These calculated values have been blurred a little, so none is exact

monoclinic HfO₂, Hf-site Si paired with interstitial F (Si_Hf–Fᵢ) by approximate DFT-HSE06 (remark: some electrons of Si_Hf–F_i(-3) may be the host's own; Si_Hf–F_i can rearrange into a lower defect) -> transition level above valence band (-1/-3) 4.99 eV